These calculated values have been blurred a little, so none is exact

{"compound": "4H-SiC", "system": "Be on Si's site next to Mg on Si's site", "method": "approximate HSE06", "binding energy with pair and constituents neutral [eV]": 0.91}
{"compound": "In0.5Ga0.5As, with In and Ga in alternate (001) planes (the real alloy is mostly random)", "system": "complex of Si at a site normally held by In and Si substituting for In at nearest-neighbour separation", "method": "approximate HSE06", "defect-pair binding energy for Si_In(+1) + Si_In(+1) → Si_In–Si_In(+2) [eV]": -0.3}